ML estimates for possibly hypothetical materials

When La₂Y₄PuIn₃Se₁₀ (#2) is calculated with ML-r²SCAN+rVV10 shifted to the HSE06 gap, the predicted absorption onset relative to the band gap is 0.320 eV.